Predictions of a model fitted to DFT for materials that may not exist.

Within ML-r²SCAN, orthorhombic EuAg2SiSe4 [Pbcn, No. 60] is found to have a CBM effective mass of 0.29 mₑ.